| formula | space group | method | result |
|---|---|---|---|
| Dy(OH)2Cl | P21/m | ML-r2SCAN+rVV10 | shear modulus G 33 GPa |
| Na4Mn2In2SiSe8 | R3 | ML-TASK | estimated electronic band gap 2.1 eV |